Machine-learning estimates, not calculations

Formula, Theory, Remark, Work per unit area to separate the interface into two free surfaces [J/m^2]
NbN(10-12) (P-6m2)/Sr4P2O(001) (I4/mmm) junction, ML-r2SCAN+rVV10, this method failed a lab check: work of separation, 1.96
Pt2Si(112) (I4/mmm)/RhSi(110) (P213) junction, ML-r2SCAN+rVV10, -, 2.76
P21/m TiS3(001) on Pnma SrCO3(101), ML-r2SCAN+rVV10, -, 0.27
PaN(100) (Fm-3m)/Ca4Sb2O(001) (I4/mmm) junction, ML-r2SCAN+rVV10, this method failed a lab check: work of separation, 0.89